Estimated by a model fitted to DFT

| Compound | Method | Remark | Ideal work of separation [J m⁻²] |
|---|---|---|---|
| cubic CoAl (111) with a fcc Ag (100) overlayer | estimated r²SCAN+rVV10 | - | 2.65 |
| tetragonal BaTe2 (112) with an orthorhombic Ni3B (001) overlayer | estimated r²SCAN+rVV10 | this method failed a lab check: work of separation | 1.97 |
| tetragonal Cr5B3 (101) with an anti-ThCr2Si2-type Gd2BiO2 (001) overlayer | estimated r²SCAN+rVV10 | - | 3.39 |
| Pm-3m BaMoO3(110) on I4/mcm TlInSe2(211) | estimated r²SCAN+rVV10 | this method failed a lab check: work of separation | 0.84 |